{"compound": "Si₂₁.₅Ge₁₁.₁Mg₁O₆₆.₃ glass", "method": "ML-r2SCAN", "remark": "a learned potential made the glass", "static relative permittivity": 4.51}
{"compound": "interface between Ti₃Pd and a-HfSiO₄", "method": "ML-r2SCAN", "remark": "a learned potential made the glass", "work of adhesion Wad for rigid separation [J/m²]": 2.65}
{"compound": "cadmium indium selenide", "space_group": "Fd-3m, no. 227", "system": "neutral vacancy on the In sublattice (V_In), In-rich growth conditions", "method": "ML-r²SCAN+rVV10", "E_f [eV]": 4.36}
{"compound": "W₁₄.₇La₆.₂Ti₅.₆Hf₂.₉O₇₀.₅ glass", "method": "ML-r²SCAN+rVV10", "remark": "a learned potential made the glass", "formation energy per atom [eV per atom]": -2.85}
{"compound": "β-In₀.₅Al₁.₅O₃/β-Al₀.₇₅In₀.₅Ga₀.₇₅O₃ (substrate: β-Al₀.₇₅In₀.₅Ga₀.₇₅O₃(001))", "method": "an ML model of a dielectric-dependent hybrid + spin-orbit coupling", "remark": "this method failed a lab check", "valence band offset (β-Al₁.₅In₀.₅O₃ relative to β-Al₀.₇₅In₀.₅Ga₀.₇₅O₃) [eV]": -0.33}
{"compound": "Ti2Pt2SnSi", "space_group": "Pm", "system": "Sb on Si's site", "method": "ML-r²SCAN with HSE06 band edges", "remark": "further charges may be stable", "trap level Et − Ev (0/+) [eV]": 1.34}
{"compound": "Sc2CuO4", "space_group": "P4/ncc", "method": "ML-r2SCAN", "hole mass [m₀]": 4.3}
{"compound": "BePtS", "space_group": "R-3m", "system": "(01-18) surface", "method": "ML-r²SCAN+rVV10", "γ_surf [J/m²]": 0.69}
{"compound": "Lu₂Cr₂N₃", "space_group": "C2/m, no. 12", "method": "ML-r2SCAN", "shear modulus [GPa]": 117}
{"compound": "RuAl(110)/KTaO₃(110) (cubic perovskite structure) interface", "method": "ML-r²SCAN+rVV10 with HSE06 band edges", "electron barrier height [eV]": -0.21}
{"compound": "Li₈ThS₆", "space_group": "R-3, no. 148", "method": "ML-r2SCAN", "CBM effective mass [m₀]": 1.68}
{"compound": "BaNdFe₂O₅(001)", "space_group": "P4/mmm, no. 123", "method": "ML-r²SCAN+U+rVV10", "remark": "4f levels left out", "ionization potential [eV]": 2.13}
{"compound": "AgCdIn₂", "space_group": "P4/mmm, no. 123", "method": "ML-r²SCAN+rVV10", "incompressibility [GPa]": 60}
{"compound": "a-P₀.₇Mg₀.₃O₁.₃₅/Ga₂AsSb insulator-semiconductor interface", "method": "ML-r²SCAN with hybrid band edges", "remark": "a learned potential made the glass; this method failed a lab check", "conduction band offset (CBO, P₀.₇Mg₀.₃O₁.₃₅ relative to Ga₂AsSb) [eV]": 4.18}
{"compound": "Ga₃B₅Pd₈Pt₈", "space_group": "P4mm, no. 99", "method": "ML-r²SCAN, quasi-harmonic to first order", "r²SCAN orientation-averaged coefficient of linear thermal expansion at room temperature [ppm/°C]": 10.3}
{"compound": "AlSb₀.₁₈₇₅As₀.₈₁₂₅/InP (substrate: GaAs(110))", "method": "ML-HSE06 + spin-orbit coupling", "remark": "this method failed a lab check", "conduction band offset (InP relative to AlAs₀.₈₁₂₅Sb₀.₁₈₇₅) [eV]": -0.13}